Surrogate-model predictions

Formula; Functional; Remark; Work of separation [J/m²]
SiC(110) [F4̄3m]/CaNb₂O₄(010) [Pbcm] interface; ML-estimated r²SCAN+rVV10; -; 1.27
YPt₃(111) [Pm3̄m]/Ag(100) [Fm3̄m] interface; ML-estimated r²SCAN+rVV10; -; 2.56
interface between Ir(001) and BN(0001) (layered boron nitride structure); ML-estimated r²SCAN+rVV10; this method failed its lab check; 0.57
TiSi₂(010) [Fddd]/Te₂O₅(001) [P2₁] interface; ML-estimated r²SCAN+rVV10; this method failed a lab check: work of separation; 2.06
HfZrO₄(001) [P1̄] [baddeleyite (001)]/AlInN₂(010) [Pmc2₁] [wurtzite (10-10)] interface; ML-estimated r²SCAN+rVV10; -; 1.72
interface between Ba(110) and Ti-ended PbTiO₃(100) (tetragonal perovskite structure); ML-estimated r²SCAN+rVV10; this method failed a lab check: a work of adhesion's change between two substrates; 2
I222 Ag2BaSnS4(100) on R-3m CdCN2(01-12); ML-estimated r²SCAN+rVV10; -; 0.46
P21/c Co2Al9(001) on Pnma TiSi(001); ML-estimated r²SCAN+rVV10; -; 3.07
LiC(011) [Immm]/NdS₂(100) [P2₁/c] interface; ML-estimated r²SCAN+rVV10; -; 0.58
BaMg₂Sb₂(0001) [P3̄m1]/AlGaAs₂(100) [P4̄m2] [zincblende (110)] interface; ML-estimated r²SCAN+rVV10; -; 0.85
HfSi(110) [Pnma]/Na₂O(110) [Fm3̄m] interface; ML-estimated r²SCAN+rVV10; this method failed a lab check: work of separation; 2.11
P-3m1 Ta2C(10-10) on P63/mcm Hf5Si3(0001); ML-estimated r²SCAN+rVV10; -; 4.95
interface between Zr(0001) and Li₃PO₄(110) (lithiophosphate structure); ML-estimated r²SCAN+rVV10; this method failed a lab check: a work of adhesion's change between two substrates; 0.92
Ag(001) on SiO2(100) (rutile structure); ML-estimated r²SCAN+rVV10; this method failed a lab check: a work of adhesion's change between two substrates; 0.47
LaCd(100) [Pm3̄m]/TiAl₃(112) [I4/mmm] interface; ML-estimated r²SCAN+rVV10; -; 2.14
Na(110) on Ni2Si(100) (Co2Si structure); ML-estimated r²SCAN+rVV10; this method has passed no lab check, and failed one on pairs that react; 1.57